Estimates for ideal, clean interfaces

monoclinic TaSb2(10-1) grown on fcc Cu(100) by surrogate r²SCAN+rVV10 -> work of separation 1.7 J m-2
orthorhombic LaInO3(110) grown on monoclinic Nb2O5(100) by surrogate r²SCAN+rVV10 -> work of separation 1.6 J m-2
TaN(11-20) (P-62m) grown on hexagonal TaS2(0001) by surrogate r²SCAN+rVV10 -> work of separation 0.4 J m-2
trigonal Ag2BaS2(0001) grown on cubic SrTiO3(110) by surrogate r²SCAN+rVV10 -> work of separation 0.6 J m-2
tetragonal AlInP2(112) [zincblende (110)] grown on orthorhombic LaScO3(100) by surrogate r²SCAN+rVV10 -> work of separation 1.6 J m-2
tetragonal Ta2Si(101) grown on monoclinic ScTaO4(010) by surrogate r²SCAN+rVV10 (remark: this method failed a lab check: work of separation) -> work of separation 1.4 J m-2
film of Co(0001) on N-terminated Ta2N(0001) by surrogate r²SCAN+rVV10 (remark: this method has passed no lab check, and failed one on pairs that react) -> work of separation 2.9 J m-2
hexagonal Ru(10-10) grown on zinc-blende BN(110) by surrogate r²SCAN+rVV10 (remark: this method failed a lab check: work of separation) -> work of separation 2.2 J m-2
hexagonal Sc5Si3(0001) grown on tetragonal CuAl2(101) by surrogate r²SCAN+rVV10 -> work of separation 2.9 J m-2
monoclinic Ni3Sn4(001) grown on cubic NiMnSb(110) by surrogate r²SCAN+rVV10 -> work of separation 2.2 J m-2
film of Ta(110) on O-terminated PtCoO2(01−11) by surrogate r²SCAN+rVV10 (remark: this method has passed no lab check, and failed one on pairs that react) -> work of separation 4.5 J m-2
I4/mcm TlInTe2(110) on I4/mmm BaO2(110) by surrogate r²SCAN+rVV10 -> work of separation 0.4 J m-2
tetragonal MnAl(001) grown on tetragonal NbAs(103) by surrogate r²SCAN+rVV10 -> work of separation 2.8 J m-2
hexagonal Mg(0001) grown on rhombohedral Zr3O(0001) by surrogate r²SCAN+rVV10 -> work of separation 2.5 J m-2
orthorhombic RuB2(100) grown on orthorhombic Ag2BaSnS4(010) by surrogate r²SCAN+rVV10 (remark: this method failed a lab check: work of separation) -> work of separation 1.5 J m-2
cubic CuCl(110) grown on orthorhombic perovskite NdRhO3(100) by surrogate r²SCAN+rVV10 -> work of separation 1.2 J m-2
cubic MgTe2(100) grown on cubic NaF(100) by surrogate r²SCAN+rVV10 -> work of separation 0.2 J m-2
ζ-Fe2N-type W2C(010) grown on monoclinic ZnSiO3(110) by surrogate r²SCAN+rVV10 (remark: this method failed a lab check: work of separation) -> work of separation 2.2 J m-2
Fm-3m Ca(111) on I4/mcm CsN3(101) by surrogate r²SCAN+rVV10 (remark: this method failed a lab check: work of separation) -> work of separation 0.7 J m-2
Sr(111) on La2O3(0001) (A-type sesquioxide structure) by surrogate r²SCAN+rVV10 (remark: this method failed a lab check: a work of adhesion's change between two substrates) -> work of separation 0.7 J m-2
NaCl-type ThP(100) grown on orthorhombic PtSi(011) by surrogate r²SCAN+rVV10 -> work of separation 1.8 J m-2
MgCu2-type ScNi2(111) grown on rhombohedral B13C2(0001) by surrogate r²SCAN+rVV10 -> work of separation 4.3 J m-2
Fm-3m Pb(111) on Pnnm CuSe2(010) by surrogate r²SCAN+rVV10 -> work of separation 0.7 J m-2
P6/mmm SrPd5(0001) on R-3m Pt3Te4(0001) by surrogate r²SCAN+rVV10 -> work of separation 1.9 J m-2
Pb(001) on HfN(110) (rock salt structure) by surrogate r²SCAN+rVV10 (remark: this method has passed no lab check, and failed one on pairs that react) -> work of separation 1.9 J m-2
B2 PrHg(111) grown on rhombohedral B13C2(0001) by surrogate r²SCAN+rVV10 -> work of separation 3.6 J m-2
cuprite Cu2O(111) grown on 6H SiC(0001)B by surrogate r²SCAN+rVV10 -> work of separation 2.3 J m-2
hexagonal Y5Ge3(10-10) grown on cubic MgPd(110) by surrogate r²SCAN+rVV10 -> work of separation 2.4 J m-2
tetragonal Cu2WS4(001) grown on orthorhombic Sb2S3(100) by surrogate r²SCAN+rVV10 -> work of separation 0.2 J m-2
cubic KCl(100) grown on cubic Sc2O3(100) by surrogate r²SCAN+rVV10 -> work of separation 0.9 J m-2
tetragonal Mo2N(001) grown on hexagonal YSi2(10-11) by surrogate r²SCAN+rVV10 -> work of separation 2.2 J m-2
film of Ce(001) on MgF2(101) by surrogate r²SCAN+rVV10 (remark: this method failed a lab check: a work of adhesion's change between two substrates) -> work of separation 0.8 J m-2